Machine-learning estimates, not calculations

## diamond cubic Si, nearest-neighbor pair of a Li_i interstitial and substitutional P on the Si sublattice
estimated HSE06 results
binding energy, neutral complex from neutral partners: -0.01 eV

## cubic Sc2O3 (Ia-3), Al_Sc-V_Sc pair
ML-HSE06 results
binding energy at E_F = mid-gap: 0.38 eV

## α-quartz SiO2, Be on Si's site next to Hf on Si's site
ML-predicted HSE06 results
binding energy for E_F pinned at mid-gap: 0.26 eV

## zinc-blende GaAs (F-43m), aluminum on the gallium site next to titanium on the gallium site
ML-estimated HSE06 results
energy released by the reaction Al_Ga(0) + Ti_Ga(+1) → Al_Ga–Ti_Ga(+1): -0.02 eV